Estimated by a model fitted to DFT

Formula	Method	Remark	Work of separation W_sep [J/m2]
cubic CoSi(110)/orthorhombic YF3(010) stack	estimated r2SCAN+rVV10	this method failed a lab check: work of separation	0.3